Estimates, from a fitted model

For each compound: ML-estimated work function Φ [eV]; ML-estimated thermal conductivity [W/m·K]; ML-estimated Debye temperature [K]; ML-estimated formation enthalpy [eV/at.]
LuFeTe3: 4.63 1.22 170 -0.78
ZrMoO$_{4}$: 4.49 5.2 580 -2.86
GdNiS3: 5.04 2.11 320 -1.36
cubic La$_{0.35}$Ho$_{0.65}$B$_{5.86}$ [Pm$\bar{3}$m]: 3.32 64 690 -0.49
La0.18Sr0.82B6: 2.73 16.4 810 -0.45
ScCo3C3: 4.21 13.8 550 -0.19
Pd3Se2: 5.21 15.0 240 -0.30
TlSc0.4Sb0.6Te2: 4.59 0.59 160 -0.52
Ti3Si: 3.86 11.6 440 -0.52
Ru$_{0.08}$Ni$_{0.92}$: 5.01 61 450 0.01
TlF$_{9}$C$_{3}$: 5.51 1.04 170 -1.70
STe$_{2}$: 4.98 1.58 160 0.01
Tl$_{2}$SBr$_{6}$: 5.31 0.51 120 -0.49
CH$_{5}$N$_{2}$GeI$_{3}$: 4.93 1.37 160 -0.29
Ho$_{4}$Hf$_{9}$Te$_{2}$SN$_{14}$: 4.40 4.05 380 -1.86
Be$_{1.98}$Ni$_{0.02}$B: 4.67 61 1000 -0.03
Sr2.66La0.34Mn2O7: 4.43 1.89 470 -2.71
F: 6.54 2.33 160 -0.22
LuRh$_{3}$: 4.25 36.4 310 -0.56
Rb3Sc2Cl9: 4.41 1.08 210 -2.41
YTbSe3: 4.42 1.23 240 -2.12
VZn$_{2}$HO$_{5}$: 5.29 2.22 390 -1.91
Si$_{2}$Pd: 4.73 29.5 350 -0.33
Ge$_{2}$Bi$_{2}$Se$_{5}$: 5.32 0.72 190 -0.36
LuSi$_{4}$: 4.35 22.9 430 -0.26
Yb1.8Y0.2SnGe2: 3.73 11.4 220 -0.73
Ba$_{3}$Li$_{2}$S$_{4}$: 3.42 1.39 280 -2.08
LaB$_{5.9682}$Al$_{0.1218}$: 2.89 96 750 -0.54
PbBi1.15Sb0.85Te4: 5.07 0.92 160 -0.22
La$_{0.19}$Sr$_{0.81}$B$_{6}$: 2.69 16.1 820 -0.45
Cr0.9Mo0.1Se2: 5.14 6.7 250 -0.66
Bi$_{5}$As$_{3}$O$_{15}$: 5.38 1.93 310 -1.42